{"compound": "amorphous Si56B37Al7 oxide", "method": "ML-r2SCAN with HSE06's shift", "remark": "a learned potential made the glass; this method failed a lab check", "estimated Tauc gap energy ET [eV]": 7.92}